Surrogate-model predictions

estimated HSE06 hybrid DFT run on BN (boron nitride) [No. 216], silicon-potassium pair (Si_N–K_i) (remark: shallow levels aren't counted) finished: transition level above valence band (+3/+2) = 0.03 eV
ML-predicted HSE06 hybrid DFT run on monoclinic hafnia [No. 14], sulfur-yttrium pair (S_O–Y_Hf) (remark: shallow levels aren't counted) finished: transition level above valence band (+3/+1) = 1.7 eV
ML-estimated HSE06 hybrid DFT run on beta-gallium(III) oxide, gallium divacancy (V_Ga–V_Ga) finished: binding energy (positive if they attract) (v_Ga(-1) + v_Ga(+1) → v_Ga–v_Ga(0)) = 1.35 eV
ML-predicted HSE06 hybrid DFT run on corundum (aluminum oxide), gallium-phosphorus pair (Ga_Al–P_O) finished: binding energy (positive if they attract) (Fermi level at mid-gap) = 0.56 eV
ML-r2SCAN meta-GGA run on bixbyite yttria [No. 206], interstitial chlorine diffusion, charge state +1 finished: migration barrier = 1.61 eV
ML-HSE06 hybrid DFT run on 4H-silicon carbide, barium-indium pair (Ba_Si–In_C) finished: binding energy (positive if they attract) (Ba_Si(+1) + In_C(+2) → Ba_Si–In_C(+3)) = 2.11 eV
ML-estimated r2SCAN meta-GGA run on tetragonal zirconium dioxide [No. 137], vacancy-mediated arsenic diffusion on the oxygen sublattice, charge state -1 finished: migration barrier = 3.56 eV
estimated r2SCAN meta-GGA run on Si (silicon), vacancy-mediated tantalum diffusion on the silicon sublattice, charge state -2 finished: migration barrier = 1.86 eV
surrogate r2SCAN meta-GGA run on MgO (magnesia), interstitial manganese diffusion, charge state 0 finished: migration barrier = 0.2 eV
ML-HSE06 hybrid DFT run on GaN (gallium(III) nitride), silicon-lithium pair (Si_Ga–Li_i) finished: binding energy (positive if they attract) (between neutral defects) = -0.5 eV
ML-estimated HSE06 hybrid DFT run on α-quartz silicon dioxide [No. 154], calcium-copper pair (Ca_Si–Cu_i) finished: binding energy (positive if they attract) (Ca_Si(0) + Cu_i(+1) → Ca_Si–Cu_i(+1)) = 2.85 eV
ML-HSE06 hybrid DFT run on HfZrO4 [Pc], interstitial Mn next to interstitial O, an ordered alloy finished: binding energy (positive if they attract) (Mn_i(+1) + O_i(-2) → Mn_i–O_i(-1)) = 0.79 eV
ML-HSE06 hybrid DFT run on ZnTe (zinc telluride), interstitial carbon diffusion, charge state -2 finished: migration barrier = 0.95 eV
ML-estimated HSE06 hybrid DFT run on InGaZnO4 (IGZO) [No. 10], aluminum-boron pair (Al_Ga–B_Ga), long-range-ordered alloy finished: binding energy (positive if they attract) (between neutral defects) = 0.03 eV
ML-predicted HSE06 hybrid DFT run on α-quartz germania [No. 152], nitrogen-zinc pair (N_O–Zn_Ge) (remark: shallow levels aren't counted) finished: transition level above valence band (+1/0) = 2.21 eV
ML-HSE06 hybrid DFT run on hexagonal lanthana [No. 164], potassium-oxygen pair (K_La–O_La) (remark: shallow levels aren't counted) finished: transition level above valence band (-3/-5) = 3.71 eV
surrogate HSE06 hybrid DFT run on C (carbon) [No. 227], aluminum-molybdenum pair (Al_C–Mo_C) finished: binding energy (positive if they attract) (between neutral defects) = 3.65 eV
estimated HSE06 hybrid DFT run on InP (indium(III) phosphide), chlorine dopant on a phosphorus site adjacent to vanadium at an interstitial site finished: binding energy (positive if they attract) (Cl_P(+1) + vanadium_i(+1) → Cl_P–vanadium_i(+2)) = 0.29 eV